Learned estimates of DFT results for real and hypothetical materials (not simulated directly):

Calculations on Al and Co on each other's sites in Co3Al in I41/a (charge: 0) with ML-DFT (r2SCAN) yield an energy required to interchange two atoms on nearby lattice sites of 0.3 eV.
Calculations on amorphous Ca83Ti10Zr7 oxide with ML-DFT (r2SCAN) (remark: a learned potential made the glass) yield a dielectric constant κ (static) of 15.
Calculations on the Ta(110) [Im-3m]/InAs(111)A [F-43m] interface with ML-r2SCAN+rVV10 (remark: this method failed a lab check) yield a separation work of 2.9 J m⁻².
Calculations on SrY2O4(001) [Pnma] on a ThOSe(001) [P4/nmm] substrate with ML-r2SCAN+rVV10 with HSE06 band edges yield a ΔEv (SrY2O4 relative to ThOSe) of -1.5 eV.